Estimates for ideal, clean interfaces

According to ML-predicted r2SCAN+rVV10, Fm-3m Na2Se(111) on P4/nmm LaOF(101) has a work of separation of 0.43 J/m².
According to ML-predicted r2SCAN+rVV10, Im-3m Fe(110) on Fm-3m Ag(110) has a work of separation of 2.73 J/m².
At the ML-predicted r2SCAN+rVV10 level, tetragonal Fe2B(001) deposited on cubic BeSe(100) (remark: this method failed a lab check: work of separation) shows a work of separation of 1.89 J/m².
According to ML-predicted r2SCAN+rVV10, C15 ZrW2(100) deposited on CsCl-type LiTl(100) has a work of separation of 2.73 J/m².